Values estimated by a neural network for materials that may not exist (not calculations).

ML-r2SCAN meta-GGA run on YPdAgSi₂ [I4̄m2] finished: plasma frequency = 5.39 eV
ML-r2SCAN meta-GGA run on In₄RuPtGe₂ [P6̄m2] finished: plasma frequency = 4.74 eV
ML-r2SCAN meta-GGA run on BaGa₂B₂Ir [Pm] finished: plasma frequency = 3.69 eV
ML-r2SCAN meta-GGA run on Y₄MgRh₂Co [R3̄m] finished: plasma frequency = 3.18 eV
ML-r2SCAN meta-GGA run on TiNbNiPd [Pmmm] finished: plasma frequency = 5.52 eV
ML-r2SCAN meta-GGA run on Ti₂NiCu₃In₂ [P4̄m2] finished: plasma frequency = 3.23 eV
ML-r2SCAN meta-GGA run on HfNiCuAl [P-6m2] finished: plasma frequency = 3.60 eV
ML-r2SCAN meta-GGA run on Cu₂SnP [R3̄m] finished: plasma frequency = 7.02 eV
ML-r2SCAN meta-GGA run on La₂PtAu₃Sn₄ [P4̄m2] finished: plasma frequency = 4.41 eV
ML-r2SCAN+U run on Cu₃MnO₆ [P2₁/c] finished: plasma frequency = 0.72 eV
ML-r2SCAN meta-GGA run on La6Dy4Pt5 [Pnma] finished: plasma frequency = 1.66 eV
ML-r2SCAN meta-GGA run on La₄IrCd₆Sn₆ [Im3̄m] finished: plasma frequency = 2.65 eV
ML-r2SCAN meta-GGA run on Ni₅LiSb [P4/mmm] finished: plasma frequency = 3.70 eV
ML-r2SCAN meta-GGA run on Sr₇AlIn₂₀Au₄ [P3m1] finished: plasma frequency = 3.07 eV
ML-r2SCAN meta-GGA run on TaPd5Ni [P4/mmm] finished: plasma frequency = 3.44 eV
ML-r2SCAN meta-GGA run on Ca₈Ti₃Ag₂SnPd₂ [Pnma] finished: plasma frequency = 1.36 eV